Output of a DFT surrogate:

Calculations on K2MgU2Se6 (C2/m) with ML-r2SCAN+rVV10 yield a shear modulus of 17.7 GPa.

With ML-r2SCAN meta-GGA, we obtain for Ta9Ru2O25 (P42) a shear modulus of 97 GPa.